At the ML-r2SCAN with HSE06 band edges level, Li on the Mg site (Li(Mg)) in monoclinic MgZn2S3 [Cc, no. 9] (at the allowed chemical potentials that minimize its formation energy) (remark: further charges may be stable) shows a formation energy with the Fermi level at midgap of -0.1 eV. According to ML-HSE06, monoclinic MgCaO2 (010) [Cm, no. 8] (from the bulk band edges) has an ionization potential (IP) of 5.5 eV. According to ML-r2SCAN with HSE06 band edges, an Y-on-Ge antisite defect (Y(Ge)) in orthorhombic Y2GeS4 [Pnma, no. 62] (remark: further charges may be stable) has an E(+/0) - E_VBM of 2.3 eV. At the ML-r2SCAN+rVV10 level, tetragonal Li4Ni2BiSb [P-4m2, no. 115] shows a formation energy from the elements of -0.3 eV per atom. According to ML-r2SCAN+U, V2MoO7 [P-1] has a m_h of 4 m_e. At the ML-r2SCAN level, hexagonal CaAuSi [P63/mmc, no. 194] shows a Drude plasma frequency of 5.4 eV. According to ML-r2SCAN+rVV10, a neutral O-site vacancy (V(O)) in rhombohedral Y6TeO12 [R-3, no. 148] (O-rich limit) has an E_form of 3.6 eV. At the ML-r2SCAN level, a neutral O-site vacancy (V(O)) in tetragonal La2ScCoO [P4/mmm, no. 123] (O-rich limit) shows an E_form of 6.7 eV. According to ML-r2SCAN with HSE06 band edges, Co on the Sr site (Co(Sr)) in triclinic SrSn7N10 [P1, no. 1] (remark: further charges may be stable) has an E(+/0) - E_VBM of 0.9 eV. According to ML-HSE06, on the structure from r2SCAN+rVV10, Hf3N4 [P2/m] has an ε_∞ (HSE06) of 8.0. According to ML-r2SCAN with HSE06 band edges, Gd on the In site (Gd(In)) in orthorhombic indium phosphate [Cmcm, no. 63] (remark: further charges may be stable; 4f levels left out) has an E(+/0) - E_VBM of 0.7 eV. According to ML-r2SCAN+rVV10, amorphous ZnO-SnO2-Al2O3-Ga2O3 (molar ratio 49.7:39.8:7.2:3.3) (remark: a learned potential made the glass) has a formation energy of -1.9 eV per atom. At the ML-r2SCAN level, tetragonal UCd2Ga5Pt10Rh2 [I-4m2, no. 119] shows a Drude plasma frequency of 2.9 eV. At the ML-r2SCAN level, orthorhombic GaSi3C3P (010) [Amm2, no. 38] shows an E_surf of 2.3 J/m². At the ML-r2SCAN level, trigonal dysprosium oxysulfide (01-11) [P-3m1, no. 164] (remark: 4f levels left out) shows an ionization potential (IP) of 5.4 eV. According to an ML model of a dielectric-dependent hybrid + spin-orbit coupling, the junction between Ca0.5Pb0.5TiO3 and Ba0.5Pb0.5SnO3, strained to KNbO3 (001) (remark: this method failed a lab check) has a valence-band edge of Ca0.5Pb0.5TiO3 above that of Ba0.5Pb0.5SnO3 of 1.1 eV. According to ML-r2SCAN+rVV10, amorphous Si72Y15P13 oxide (remark: a learned potential made the glass) has a formation energy of -3.0 eV per atom. According to ML-r2SCAN, from the Fermi surface, rhombohedral V4N3 [R3m, no. 160] has a mean plasma frequency of 2.6 eV. According to ML-r2SCAN, quasi-harmonic to first order, tetragonal Sr2AuIn [P4/mmm, no. 123] has a mean linear thermal expansion coefficient at 300 K from r2SCAN of 20 ppm/K. According to ML-r2SCAN, tetragonal BaLaIr4Mn4 [P4/mmm, no. 123] has a shear elastic modulus of 40 GPa. According to ML-r2SCAN+rVV10, amorphous Te36Sb34Ge22Se8 (remark: a learned potential made the glass) has a ρ of 5.7 g cm⁻³. At the ML-r2SCAN level, the (001) surface of Li4AlOsO6 [C2] shows an ionization potential (IP) of 3.2 eV. At the ML-r2SCAN level, a neutral O-site vacancy (V(O)) in tetragonal Ge2NbO6 [P42/mnm, no. 136] (O-rich limit) shows an E_form of 4.4 eV. At the ML-r2SCAN+rVV10 level, amorphous K2O-GeO2-In2O3-CaO (molar ratio 44.7:37.9:6.8:10.6) (remark: a learned potential made the glass) shows a formation energy of -2.1 eV per atom.